# Predictions of a model fitted to DFT for materials that may not exist (not simulated directly)

Calculations on sulfur-site nitrogen in Ag2S3 (space group Fdd2) with an ML model of the study of a defect (r2SCAN+rVV10, against HSE06's band edges) (remark: further charges may be stable) yield a ΔHf of the defect at EF = E_VBM + Eg/2 in its most favorable growth limit of 2.71 eV.